HfZrYMo3 in Pm by ML-r2SCAN meta-GGA => E_form 0.02 eV per atom
TlGeTeO6 in C2/c, no. 15 by ML-r2SCAN meta-GGA => E_form -1.21 eV per atom